ML estimates for possibly hypothetical materials (not first-principles results).

Within ML-r²SCAN, Pd-doped Au at 800 K is found to have a Gibbs energy of GB segregation of -0.1 eV.
Ir-doped Ti at 400 K was studied in ML-r²SCAN, where its Gibbs energy of GB segregation equals -0.5 eV.
Cr-doped Ag at 900 K was studied in ML-r²SCAN, where its Gibbs energy of GB segregation equals 0.0 eV.
Within ML-r²SCAN, Pb-doped Ti at 500 K is found to have a Gibbs energy of GB segregation of -0.4 eV.
Na in Au at 700 K was studied in ML-r²SCAN, where its Gibbs energy of GB segregation equals -0.2 eV.
Within ML-r²SCAN, N-doped Cu at 900 K is found to have a Gibbs energy of GB segregation of -0.6 eV.
Within ML-r²SCAN, Mg-doped Al at 600 K is found to have a Gibbs energy of GB segregation of -0.3 eV.
N-doped Co at 450 K was studied in ML-r²SCAN, where its Gibbs energy of GB segregation equals -0.7 eV.
K in Mo at 550 K was studied in ML-r²SCAN, where its Gibbs energy of GB segregation equals -2.3 eV.
W in Al at 750 K was studied in ML-r²SCAN, where its Gibbs energy of GB segregation equals -0.3 eV.
Se-doped Ru at 400 K was studied in ML-r²SCAN, where its Gibbs energy of GB segregation equals -1.3 eV.
W-doped Pd at 650 K was studied in ML-r²SCAN, where its Gibbs energy of GB segregation equals -0.2 eV.
Ga in Ir at 550 K was studied in ML-r²SCAN, where its Gibbs energy of GB segregation equals -0.4 eV.
Within ML-r²SCAN, Tl-doped Mo at 550 K is found to have a Gibbs energy of GB segregation of -1.4 eV.
Fe-doped Cu at 800 K was studied in ML-r²SCAN, where its Gibbs energy of GB segregation equals -0.1 eV.
Within ML-r²SCAN, Cr-doped Ru at 600 K is found to have a Gibbs energy of GB segregation of -0.2 eV.